| formula | space group | case | method | remark | result |
|---|---|---|---|---|---|
| ZrPb₄Ge₃O₁₂ | I4mm | Ge vacancy defect (v_Ge) | ML-r2SCAN with HSE06 band edges | further charges may be stable | E(+/0) - E_VBM 0.5 eV |
| crystalline Pt₃MoC₄ in contact with ZrO₂, with 4.5 O/nm² at the interface | - | - | ML-DFT-r2SCAN | a learned potential made the glass; this method failed a lab check | effective work function 4.5 eV |
| ErTaO₄ on a SiGe substrate | - | - | ML-r2SCAN with hybrid band edges, after melting in r2SCAN | this method failed a lab check; 4f levels left out | conduction-band edge of ErTaO₄ above that of SiGe 1.6 eV |
| SrZrO₃/BiY₀.₅Al₀.₅O₃ interface (substrate: KNbO₃(001)) | - | - | an ML model of a dielectric-dependent hybrid + SOC | this method failed a lab check | conduction-band edge of BiAl₀.₅Y₀.₅O₃ above that of SrZrO₃ -1.4 eV |
| V2GaSn | P4/mmm | (111) surface | ML-DFT-r2SCAN | - | specific surface energy 1.1 J m⁻² |
| Al₀.₇Zr₀.₃O₁.₆₅ on an AlGaAs₂ substrate | - | - | ML-r2SCAN with hybrid band edges | a learned potential made the glass; this method failed a lab check | conduction-band edge of Al₀.₇Zr₀.₃O₁.₆₅ above that of AlGaAs₂ 1.4 eV |
| GeS₂ | P2₁/c | Ge interstitial (Geᵢ), under the most favorable growth conditions for the defect | ML-r2SCAN with HSE06 band edges | further charges may be stable | E_form (EF at midgap) 1.4 eV |
| S₄₂Te₃₆Ge₂₂ glass | - | - | ML-r2SCAN+rVV10 | a learned potential made the glass | Young's modulus E 17 GPa |